Machine-learning estimates, not calculations

When the (Na_i + Hf_i) complex in ferroelectric orthorhombic hafnia is calculated with ML-estimated HSE06, the binding energy of the complex (> 0 is attractive) for neutral defects is 1.01 eV.